## (100) Y4InTe3 surface [No. 221]
ML-RPBE results
RPBE adsorption energy of N: -0.34 eV

## Ca4TbO(BO3)3 (TbCOB) [No. 10]
ML-GW (G₀W₀@r²SCAN) results
remark: 4f levels left out
predicted band gap: 7.30 eV